crystal & symmetry & theory & real part of the dielectric constant at a wavelength of 633 nm \\
\hline
Y2AuGa & P4/mmm & ML-DFT-r2SCAN & -3.4 \\
WRh & Cmmm & ML-DFT-r2SCAN & 5.7 \\